# Output of a DFT surrogate for known or invented materials (not simulated directly)

MnIrNiGa [Pmmm, orthorhombic] / ML-DFT (r2SCAN) / cohesive energy: 4.89 eV/atom
YScZnAu [F-43m, cubic] / ML-DFT (r2SCAN) / resistivity times mean free path: 13.2 ×10⁻¹⁶ Ω m²